ML-DFT-HSE06 gives BC2LiO6 in C2, #5 an estimated E_gap of 7.6 eV.